Machine-learning estimates for known or invented materials

formula  symmetry  case  theory  remark  result
C  P63/mmc, #194  dilute limit of Ba doping  ML-r2SCAN+rVV10  -  heat of solution from its element 7.6 eV
zinc yttrium indium tungsten oxide glass (Y/(Zn+Y+In+W) = 0.36, In/(Zn+Y+In+W) = 0.12, W/(Zn+Y+In+W) = 0.12)  -  -  ML-DFT (r2SCAN)  a learned potential made the glass  static dielectric constant 17
F-43m CdSe(110) on Pnnm MgCl2(010)  -  -  ML-r2SCAN+rVV10 with HSE06 band edges  -  valence offset (film less substrate) 2.7 eV
Ba2ZnN2(001) (I4/mmm)/SrSnO3(001) (Pnma) heterojunction  -  -  ML-r2SCAN+rVV10 with HSE06 band edges  -  valence offset (film less substrate) 3.2 eV